Estimates, from a fitted model

Columns: ML-estimated average atomic volume [Å³]; ML-estimated Debye temperature [K]; ML-estimated enthalpy of formation [eV/at.]
Ba2Se4Si = 29.9 186 -1.70
AlZnSbO6 = 10.76 542 -2.10
EuCo3B2 = 11.37 468 -0.37
Er2RuIr5Si2 (space group P4/mbm) = 15.64 292 -0.85
ordered Sn0.5Ge0.5Te2 = 32.5 162 -0.18
As4B2Sr3 = 25.8 243 -0.74
CdCl3Li = 22.2 217 -1.64
AsSiAu5 = 17.58 139 -0.01
La13Sm2GaH10C4O29 = 13.35 348 -2.80
BrC12N2Rb5S4 = 21.6 185 -0.20
Cu3AuNi = 12.62 292 -0.04
FeIN2O2 (space group Pnma, No. 62) = 21.2 193 -0.42
ClH5IO2 = 14.39 197 -0.84
Sn2Br0.05Cl0.95F3 = 20.5 163 -2.02
La1.29Ba0.71NiO4 = 13.93 352 -2.80
CsIrO6Pr2 = 15.56 296 -2.47
GeSe5Tb2 = 24.0 236 -1.44
CaSbSc = 26.8 293 -0.96
Gd2O7Pd2 (space group Fd-3m, No. 227) = 12.00 445 -2.11
SnZr0.6Ti0.4Se3 = 25.1 196 -1.00
NdAlNi4 = 14.47 373 -0.49
Na3Mg2ScBr10 = 28.8 180 -1.83
B3CdLiO6 = 10.10 468 -2.43
Ba15Fe52O44 = 13.73 348 -1.52